# Properties predicted by machine learning for known or invented materials (not calculations)

[ML-DFT (r2SCAN)] GaIn₂Sr₆ [Fmmm]: unscreened plasma frequency = 2.99 eV
[ML-DFT (r2SCAN)] Rh₆Ir₁₄Fe₃Zn₃Hf₆ [P4/mmm]: unscreened plasma frequency = 3.12 eV
[ML-DFT (r2SCAN)] Ta6Co5Rh [Immm]: unscreened plasma frequency = 3.94 eV
[ML-DFT (r2SCAN)] Ir₂NiCo [P-1]: unscreened plasma frequency = 4.53 eV
[ML-DFT (r2SCAN)] AlRh₂La₂ [Cmce]: unscreened plasma frequency = 2.94 eV
[ML-DFT (r2SCAN)] BaInCu3P3 [P4mm]: unscreened plasma frequency = 3.73 eV
[ML-DFT (r2SCAN)] ZrBiO₄ [Cmmm]: unscreened plasma frequency = 2.78 eV
[ML-DFT (r2SCAN)] Al₂Li₆Si [P-3m1]: unscreened plasma frequency = 4.23 eV
[ML-DFT (r2SCAN)] NbCo3Al2 [P6/mmm]: unscreened plasma frequency = 3.55 eV
[ML-DFT (r2SCAN)] Ti3V8Mo [P3m1]: unscreened plasma frequency = 2.64 eV
[ML-DFT (r2SCAN)] Cr3Fe3C8 [Pmm2]: unscreened plasma frequency = 2.23 eV
[ML-DFT (r2SCAN)] Fe₂Si [P-3m1]: unscreened plasma frequency = 3.45 eV
[ML-DFT (r2SCAN)] Y₃Cu₃NiGe₂Bi₃ [Pm]: unscreened plasma frequency = 3.07 eV
[ML-DFT (r2SCAN)] Y₄GaCa₅Ge₅ [P-6m2]: unscreened plasma frequency = 1.74 eV
[ML-DFT (r2SCAN)] AuPdSrBa [Amm2]: unscreened plasma frequency = 3.66 eV
[ML-DFT (r2SCAN)] Pt₄RuNb₅ [P4/mmm]: unscreened plasma frequency = 6.02 eV
[ML-DFT (r2SCAN)] IrRhFe [P3m1]: unscreened plasma frequency = 5.38 eV
[ML-DFT (r2SCAN)] VSc₂N₂ [R-3m]: unscreened plasma frequency = 2.49 eV
[ML-DFT (r2SCAN)] CaScSi2Pt2 [I222]: unscreened plasma frequency = 3.63 eV
[ML-DFT (r2SCAN)] Pt₁₄Bi₇SnNi₉ [P-62m]: unscreened plasma frequency = 2.95 eV
[ML-DFT (r2SCAN)] Cu₅Si₂S [R-3m]: unscreened plasma frequency = 5.11 eV
[ML-DFT (r2SCAN)] Al₄Au₂Sr₃ [C2/m]: unscreened plasma frequency = 3.50 eV
[ML-DFT (r2SCAN)] Ni₂CuCo₈Ga₁₀V₃ [P4/m]: unscreened plasma frequency = 2.46 eV
[ML-DFT (r2SCAN)] Ga₄ZnBa₂Si₃ [P-4m2]: unscreened plasma frequency = 4.65 eV
[ML-DFT (r2SCAN)] PdY₄ [I-42d]: unscreened plasma frequency = 1.35 eV
[ML-DFT (r2SCAN)] Au₁₄Fe₂₃In₇Zr₆ [P-42m]: unscreened plasma frequency = 3.07 eV
[ML-DFT (r2SCAN)] Ru₂Ba₃P₄ [Immm]: unscreened plasma frequency = 2.50 eV
[ML-DFT (r2SCAN)] GaBaTeO₆ [P-31c]: unscreened plasma frequency = 0.72 eV
[ML-DFT (r2SCAN)] Au₄InZn₃Ba₂ [P-3m1]: unscreened plasma frequency = 4.25 eV
[ML-DFT (r2SCAN)] Mg₃ZrSb₂Pd₆ [P-3m1]: unscreened plasma frequency = 3.98 eV
[ML-DFT (r2SCAN)] Cr3Ga5Co6Pt6 [I4/m]: unscreened plasma frequency = 2.82 eV
[ML-DFT (r2SCAN)] In₄Hf₂YSr [Amm2]: unscreened plasma frequency = 2.68 eV